formula  symmetry  system  method  remark  result
LaHf$_{42}$Zr$_{6}$Rh$_{7}$Se$_{16}$  I222, #23  -  ML-PBEsol  -  enthalpy of formation -0.79 eV atom⁻¹
Gd$_{2}$Mg$_{2}$O$_{5}$  P$\bar{3}$m1, #164  bromine-on-oxygen substitution  ML-HSE06  further charges may be stable  (+1/0) defect level above the top of the valence band 4.82 eV
amorphous 67.1SiO$_{2}$–15.3B$_{2}$O$_{3}$–15.3SrO–2.4Al$_{2}$O$_{3}$ (mol%)  -  -  ML-r²SCAN with HSE06's shift  a learned potential made the glass; this method failed a lab check  predicted optical band gap E$_{g}$ from the Tauc plot 7.03 eV
K3Na3Mg2Cl10  Pmm2  -  ML-HSE06  -  predicted bandgap energy 6.10 eV
Ag$_{5}$Zn$_{7}$  C2/m, #12  (31$\bar{2}$) slab  ML-r²SCAN  -  E$_{vac}$ − E$_{F}$ 4.51 eV
KNaLaNbO$_{5}$  P4/nmm, #129  tungsten-on-niobium substitution  ML-r²SCAN with HSE06 band edges  further charges may be stable  (+1/0) defect level above the top of the valence band 4.06 eV
amorphous Ge$_{38}$As$_{42}$Se$_{20}$  -  -  ML-r²SCAN+rVV10  a learned potential made the glass  density 4.90 g/cm3
Bi3AlS6  Cm  -  ML-r²SCAN  -  G 14.2 GPa